However they are worded, all statements below give machine-learned estimates of the named method's results, not calculations or measurements. Some random noise has been added.

Within surrogate HSE06, the pair dissociation energy (energy needed to split the neutral pair into isolated neutral defects) for one F atom adsorbed on the sheet adjacent to the Na_W substitutional defect in monolayer WS2 comes to 1.32 eV.
Turning to Zn(0001)/molybdenum disilicide-type MoSi2(110) with 5.7 Cr atoms per square nanometre between film and substrate (remark: not checked against measurements), the surrogate r2SCAN relaxed work of adhesion amounts to about 2.76 J/m2.
We report the surrogate HSE06 pair stabilization energy (energy saved by combining two neutral defects into a neutral complex) for the V_O defect adjacent to the Ba-on-N substitution in orthorhombic Si2N2O as about 3.06 eV.
The short answer is that the surrogate HSE06 trap binding energy (last interstitial only, all species neutral, positive if trapped) for the defect in Si made by adding a single Ag interstitial to the vacancy-centred In4V cluster is about 1.8 eV.
The surrogate HSE06 prediction for the association energy (energy released on pairing, with all species neutral) of the product of Li at an interstitial site falling into the O monovacancy in bixbyite In2O3 is -0.08 eV.
With the surrogate r2SCAN+rVV10 functional, the relaxed work of separation for the Al3Sc(111)/B-ended HfB2(0001) (aluminium diboride structure) junction incorporating Si at 0.19 monolayer coverage (remark: this method has passed no lab check, and failed one on pairs that react) works out to 1.9 J/m².
The surrogate r2SCAN functional places the segregation energy (negative when the best interface site is more stable than a site inside the semiconductor) for the Co interstitial placed at the NiAs2-on-Si(001) interface (remark: an idealized interface) at -0.9 eV.
The short answer is that the surrogate r2SCAN interfacial segregation energy (energy at the preferred interface site, taking the semiconductor interior as zero) for one C atom in an interstitial position at the interface between amorphous HfO2 and Si(001) (remark: an idealized interface; a learned potential made the glass) is -0.1 eV.
Note that the surrogate HSE06 defect-pair binding energy (all species neutral, positive for attraction) for the Pt interstitial next to N at a site normally held by O in SnO (P4/nmm) is 1.0 eV.
The table lists the surrogate HSE06 full dissociation energy (cost of separating the cluster into a vacancy and individual dopants, all neutral) for a single S2NV defect in silicon as about 8.0 eV.
Surrogate r2SCAN+rVV10 relaxed separation work (lower of the values for leaving the impurity on the film or on the substrate) for an overlayer of Ta(110) on tetragonal zirconia-type ZrO2(001) with F at 6.5 atoms per nm² at the buried interface (remark: this method failed a lab check: a work of adhesion's change between two substrates): 1.8 J/m².
Question: For a vacancy on the O sublattice next to Re at a site normally held by Al in LaAlO3, what is the neutral-pair binding energy (positive when the pair is more stable than its separate neutral parts) in surrogate HSE06? Answer: 1.2 eV.
The value we adopt for the surrogate r2SCAN interfacial segregation energy (energy at the preferred interface site, taking the semiconductor interior as zero) of Se on the Si sublattice in the interfacial region of amorphous SiO1.22N0.52/SiGe(001) (remark: an idealized interface; a learned potential made the glass) is -2.4 eV.
Result for Ta(110) on N-ended ε-Fe2N-type Ta2N(11-21) with N impurities at 6.9e14 cm⁻² between them (remark: not checked against measurements), surrogate r2SCAN level, work of separation: 2.5 J/m2.
Our surrogate r2SCAN estimate of the interfacial segregation energy for substitutional C at the interface between Zn (hcp) and Si(110) (remark: an idealized interface) is about -0.7 eV.
For the pair dissociation energy (energy needed to split the neutral pair into isolated neutral defects) of substitutional Br on the N site with a single Pd atom replacing Si as its nearest neighbour in Si3N4 (P63/m), surrogate HSE06 yields about 7.8 eV.
Modelling one vanadium atom in an interstitial position and Sn on the Ge sublattice side by side in GeO2 (P3121) (remark: all defects neutral) with surrogate HSE06, one finds that the defect-defect binding energy is 1.1 eV.
